Surrogate-model predictions

formula & case & theory & remark & transition level (4+/3+) above E$_v$ [eV] \\
\hline
m-hafnium oxide & N in an interstitial position next to Cr in an interstitial position (N$_\text{i}$–Cr$_\text{i}$) & estimated HSE06 hybrid DFT & shallow levels aren't counted & 1.4 \\